Neural-network predictions for materials that may not exist.

Calculations on amorphous Sb50Te23Se27 (at.%) with ML-r2SCAN+rVV10 (remark: a learned potential made the glass) yield a formation energy of 0.0 eV/atom. With ML-PBEsol, we obtain for monoclinic Cu3FeY2 (space group P21/m, monoclinic) a shear modulus of 28 GPa. Calculations on the Pt3Sn (111)/SnS monolayer contact with ML-r2SCAN+rVV10 with HSE06 band edges (remark: this method failed a lab check) yield an electron barrier of 1.1 eV. Calculations on MoCr47C48 (space group P-62m) with ML-r2SCAN yield a bulk modulus of 337 GPa. Calculations on monoclinic AgZn8Al16Ti10 (space group P21/c, monoclinic) with ML-r2SCAN (remark: without LO-TO splitting) yield a highest zone-center phonon frequency of 385 cm-1. Calculations on the (010) surface plane of monoclinic Zr5Bi2O13 (space group P21/c, monoclinic) (from the bulk band edges) with ML-r2SCAN yield an ionization energy of 5.7 eV. With ML-r2SCAN, we obtain for orthorhombic Pt2Pd4La (space group Pnma, orthorhombic) a plasma frequency of 3.1 eV. With ML-HSE06, we obtain for the (100) surface plane of monoclinic Cs3Sb2As3O9F6 (space group C2/c, monoclinic) (from the bulk band edges) an ionization energy of 6.8 eV. Calculations on Ca on Gd's site in Ca2Gd3Ta5O19 (space group Cmc21) (in the growth that favours it most) with ML-r2SCAN with HSE06 band edges (remark: further charges may be stable) yield a formation energy with Fermi level in mid gap of 0.2 eV. With ML-HSE06, we obtain for monoclinic TcIBr3 (space group Cc, monoclinic) an estimated band gap of 1.9 eV. Calculations on tetragonal Zn4AgHf (space group P4/mmm, tetragonal) with ML-r2SCAN yield a shear modulus of 40 GPa. Calculations on AgCu2PS4 (110) [Pmn21] with a MgSiAs2 (001) [I-42d] overlayer with ML-r2SCAN+rVV10 with HSE06 band edges yield a valence offset (film less substrate) of 0.4 eV. Calculations on N on S's site in PtS2 (space group R-3m) with ML-r2SCAN+rVV10 with HSE06 band edges (remark: further charges may be stable) yield a transition level above valence band (0/-1) of 1.4 eV. Calculations on amorphous Sb22Te25Se26S27 (at.%) with ML-r2SCAN+rVV10 (remark: a learned potential made the glass) yield a density of 4.8 g/cm³. Calculations on amorphous Ta2O5–Sc2O3 (54 mol% Ta2O5, 46 mol% Sc2O3) with ML-r2SCAN+rVV10 (remark: a learned potential made the glass) yield a formation energy of -3.4 eV/atom. With ML-r2SCAN with HSE06 band edges, we obtain for the Eu/N-terminated diamond (110) metal-semiconductor junction (remark: this method failed a lab check) an electron barrier of 2.3 eV. Calculations on the (100) surface plane of cubic AlRuMnV (space group F-43m, cubic) with ML-r2SCAN yield a surface energy of 2.5 J/m2. Calculations on the Cd (0001)/MoS2 monolayer contact with ML-r2SCAN+rVV10 yield a unrelaxed work of separation of 0.5 J/m². Calculations on amorphous As32Si13Ge55 with ML-r2SCAN+D3 (remark: a learned potential made the glass) yield a formation energy of -0.1 eV/atom. Calculations on the (100) surface plane of monoclinic Mg5TeSe3S (space group P21, monoclinic) (from the bulk band edges) with ML-r2SCAN yield an ionization energy of 6.3 eV. With ML-r2SCAN+D3, we obtain for amorphous Si15As15Sb8Te62 (at.%) (remark: a learned potential made the glass) a formation energy of 0.1 eV/atom. With ML-r2SCAN+rVV10, we obtain for the NbN (100)/SnS monolayer contact a unrelaxed work of separation of 1.6 J/m². Calculations on monoclinic CuCaP2O7 (space group P21/c, monoclinic) with ML-r2SCAN (remark: without LO-TO splitting) yield a highest zone-center phonon frequency of 1210 cm-1. Calculations on WSeS (space group P-43m) with ML-r2SCAN yield a bulk modulus of 57 GPa. With an ML model of a learned potential, we obtain for amorphous As14Se86 a density of 4.1 g/cm³. With ML-r2SCAN+rVV10, we obtain for orthorhombic ordered Ti0.5Zr0.5Te (space group Amm2, orthorhombic) an estimated band gap of 0.0 eV. Calculations on the (010) surface plane of orthorhombic Hf3CdRb2O2F12 (space group Imm2, orthorhombic) with ML-r2SCAN+U+rVV10 yield a surface energy of 0.5 J/m2. Calculations on orthorhombic Ir2Al (space group Cmmm, orthorhombic) with ML-r2SCAN yield a phonon-limited resistivity at 300 K of 17 μΩ cm. Calculations on a hydrogen interstitial in monoclinic CdP2 (space group P21/c, monoclinic) with an ML model of the study of a defect (r2SCAN, against HSE06's band edges) (remark: further charges may be stable) yield a defect's formation energy in mid-gap, under the growth that favours it of 1.5 eV. With ML-r2SCAN+U, with HSE06's ε∞, we obtain for trigonal Ta2MnO6 (space group P-31m, trigonal) a static dielectric constant of 24. Calculations on rhombohedral Cu2ZrLiSb3 (space group R3m, rhombohedral) with ML-r2SCAN yield a shear modulus of 27 GPa. With ML-HSE06, we obtain for NbV5(PS4)6 (space group P-1) an estimated band gap of 1.6 eV.